Output of a DFT surrogate for possibly hypothetical materials

[ML-r2SCAN+U] AgTa3O8 (P21/c): energy of formation = -2.80 eV per atom
[ML-DFT-HSE06] Al2Ga3As3S3 (P21): energy of formation = -0.71 eV per atom